ML estimates (not simulated directly):

Calculations on HfSiO$_4$ with a crystalline Cr$_3$V overlayer, interfacial oxygen 7 nm⁻² with ML-r²SCAN (remark: a learned potential made the glass) yield a unrelaxed work of separation of 1.43 J/m².
Calculations on the Th-Ni-In compound ThNiIn [P-62m, No. 189] with ML-r²SCAN yield a bulk modulus of 106 GPa.